* C₆H₃B₃F₉K₃ [P1̄], (010) surface plane, from the bulk band edges: ML-r²SCAN+rVV10 E_vac − E_VBM 6.32 eV